Mn2Co6SiRh2S in P4/mmm was studied in ML-r²SCAN, where its predicted VBM–CBM gap equals 0.00 eV.

Within ML-r2SCAN+rVV10, a film of monoclinic HfO2(10-1) on hexagonal Ho(0001) (remark: this method failed a lab check) is found to have a W_sep of 2.62 J/m2.

Within ML-r²SCAN, K5Na2Li3ZnO6 in P1 is found to have a shear modulus of elasticity of 20.3 GPa.

the amorphous HfO2–crystalline TaZr interface was studied in ML-r²SCAN (remark: a learned potential made the glass), where its work of adhesion Wad for rigid separation equals 3.59 J/m2.

Within an ML model of a learned potential, amorphous Sc49As43Al8 oxynitride with 36% N is found to have a dens. of 4.10 g/cm^3.

Titanium on the aluminum site in ordered AgAlTe0.5S1.5 in C2 (under the most favorable growth conditions for the defect) was studied in ML-r2SCAN with HSE06 band edges (remark: further charges may be stable), where its formation energy for EF in the middle of the band gap equals 0.92 eV.

The (001) surface of RhDy3K4S8 in P-1 was studied in ML-r²SCAN, where its E_surf equals 0.44 J/m2.

Zirconium on the yttrium site in ScY3O6 in Ia-3 (under the most favorable growth conditions for the defect) was studied in ML-r2SCAN with HSE06 band edges (remark: further charges may be stable), where its formation energy for EF in the middle of the band gap equals -1.66 eV.

Within ML-r²SCAN, the Co host with Mn solute at T = 700 K is found to have a ΔG_seg at grain boundaries of -0.25 eV.

MAX-phase Ti2AlN(0001)/rhombohedral InF3(0001) was studied in ML-r2SCAN+rVV10 with HSE06 band edges (remark: this method failed a lab check), where its Ec − EF at the interface equals 0.15 eV.

a film of δ-NbN(100) on delafossite PtCoO2(11-20) was studied in ML-r2SCAN+rVV10 (remark: this method failed a lab check), where its W_sep equals 2.66 J/m2.

Within ML-HSE06 on a learned potential's paths, gallium vacancy migration in Ga2SrGe2O8 in P2_1/c (ion charge: -1, path: the easiest) is found to have an activation barrier for hopping of 1.51 eV.